Al7Ga7NiSn (space group Amm2) was studied in ML-r2SCAN meta-GGA, where its formation enthalpy with spin-orbit coupling equals 0.02 eV atom⁻¹.

Within ML-r2SCAN meta-GGA, a (101) slab of layered perovskite Na2La2Ti3O10 (from the bulk band edges) is found to have a conduction band minimum below the vacuum level of 2.95 eV.